an ML model of a dielectric-dependent hybrid + SOC gives the junction between SrHfO3 and PbTi0.75Sn0.25O3, pseudomorphic on SrTiO3(001) (remark: this method failed a lab check) an electron barrier from the first layer into the second of -2.46 eV. an ML model of a dielectric-dependent hybrid + SOC gives the junction between YScO3 and KNb0.25Ta0.75O3, pseudomorphic on NdScO3(001) (remark: this method failed a lab check) an electron barrier from the first layer into the second of -2.98 eV. an ML model of a dielectric-dependent hybrid + SOC predicts that the junction between PbTiO3 and LaY0.25Sc0.75O3, pseudomorphic on NaNbO3(001) (remark: this method failed a lab check) has an electron barrier from the first layer into the second of 2.94 eV. an ML model of a dielectric-dependent hybrid + SOC predicts that the junction between β-In0.25Al0.75GaO3 and β-Al1.25In0.5Ga0.25O3, pseudomorphic on β-AlGaO3(−201) (remark: this method failed a lab check) has an electron barrier from the first layer into the second of 0.06 eV. an ML model of a dielectric-dependent hybrid + SOC gives the junction between β-In0.25Al0.75GaO3 and β-AlGaO3, pseudomorphic on β-AlIn0.5Ga0.5O3(010) (remark: this method failed a lab check) an electron barrier from the first layer into the second of 0.52 eV. an ML model of a dielectric-dependent hybrid + SOC predicts that the junction between β-AlGa0.75In0.25O3 and β-AlGaO3, pseudomorphic on β-Ga2O3(−201) (remark: this method failed a lab check) has an electron barrier from the first layer into the second of 0.18 eV. an ML model of a dielectric-dependent hybrid + SOC gives the junction between β-AlGa0.75In0.25O3 and β-Ga0.5Al1.5O3, pseudomorphic on β-In0.25Ga1.75O3(010) (remark: this method failed a lab check) an electron barrier from the first layer into the second of 0.77 eV. an ML model of a dielectric-dependent hybrid + SOC gives the junction between Pb0.5Ba0.5ZrO3 and Ba0.5Sr0.5Zr0.75Sn0.25O3, pseudomorphic on SrHf0.75Ti0.25O3(001) (remark: this method failed a lab check) an electron barrier from the first layer into the second of 0.95 eV. an ML model of a dielectric-dependent hybrid + SOC predicts that NaSbO3/PbSnO3 on Sr0.5Pb0.5SnO3(001) (remark: this method failed a lab check) has an electron barrier from the first layer into the second of 1.40 eV. an ML model of a dielectric-dependent hybrid + SOC predicts that β-Al0.75In0.5Ga0.75O3/β-AlGaO3 on β-AlIn0.25Ga0.75O3(−201) (remark: this method failed a lab check) has an electron barrier from the first layer into the second of 0.66 eV. an ML model of a dielectric-dependent hybrid + SOC predicts that the junction between PbTi0.5Zr0.5O3 and KTaO3, pseudomorphic on BiAl0.5Y0.5O3(001) (remark: this method failed a lab check) has an electron barrier from the first layer into the second of -0.43 eV. an ML model of a dielectric-dependent hybrid + SOC predicts that the junction between NaNbO3 and CaTi0.25Zr0.75O3, pseudomorphic on KNbO3(001) (remark: this method failed a lab check) has an electron barrier from the first layer into the second of 1.39 eV. an ML model of a dielectric-dependent hybrid + SOC predicts that the junction between PbTi0.75Sn0.25O3 and KNbO3, pseudomorphic on BiScO3(001) (remark: this method failed a lab check) has an electron barrier from the first layer into the second of -0.37 eV. an ML model of a dielectric-dependent hybrid + SOC gives the junction between KNb0.25Ta0.75O3 and Ba0.5Ca0.5Hf0.5Ti0.5O3, pseudomorphic on LSAT(001) (remark: this method failed a lab check) an electron barrier from the first layer into the second of 1.03 eV. an ML model of a dielectric-dependent hybrid + SOC predicts that KTaO3/Ba0.5Ca0.5Sn0.25Ge0.75O3 on LaScO3(001) (remark: this method failed a lab check) has an electron barrier from the first layer into the second of -1.20 eV. an ML model of a dielectric-dependent hybrid + SOC gives the junction between KNbO3 and PbTi0.75Zr0.25O3, pseudomorphic on KNbO3(001) (remark: this method failed a lab check) an electron barrier from the first layer into the second of 0.44 eV. an ML model of a dielectric-dependent hybrid + SOC predicts that the junction between PbTi0.25Hf0.75O3 and YLuO3, pseudomorphic on SrHfO3(001) (remark: this method failed a lab check) has an electron barrier from the first layer into the second of 2.76 eV. an ML model of a dielectric-dependent hybrid + SOC gives the junction between Ba0.5Sr0.5Hf0.5Ti0.5O3 and SrHfO3, pseudomorphic on SrTiO3(001) (remark: this method failed a lab check) an electron barrier from the first layer into the second of 1.58 eV. an ML model of a dielectric-dependent hybrid + SOC predicts that NaSbO3/LaAlO3 on SrTiO3(001) (remark: this method failed a lab check) has an electron barrier from the first layer into the second of 2.82 eV. an ML model of a dielectric-dependent hybrid + SOC gives the junction between Ca0.5Pb0.5Zr0.25Hf0.75O3 and KNbO3, pseudomorphic on Sr0.5Pb0.5SnO3(001) (remark: this method failed a lab check) an electron barrier from the first layer into the second of -2.42 eV. an ML model of a dielectric-dependent hybrid + SOC predicts that β-AlGaO3/β-In2O3 on β-AlGaO3(−201) (remark: this method failed a lab check) has an electron barrier from the first layer into the second of -2.07 eV. an ML model of a dielectric-dependent hybrid + SOC gives the junction between AgNb0.75Ta0.25O3 and Ca0.5Sr0.5ZrO3, pseudomorphic on PbSnO3(001) (remark: this method failed a lab check) an electron barrier from the first layer into the second of 2.35 eV. an ML model of a dielectric-dependent hybrid + SOC gives the junction between β-Al1.25In0.25Ga0.5O3 and β-Al1.5In0.25Ga0.25O3, pseudomorphic on β-Ga2O3(001) (remark: this method failed a lab check) an electron barrier from the first layer into the second of 0.21 eV. an ML model of a dielectric-dependent hybrid + SOC gives AgNbO3/YScO3 on AgNbO3(001) (remark: this method failed a lab check) an electron barrier from the first layer into the second of 3.68 eV.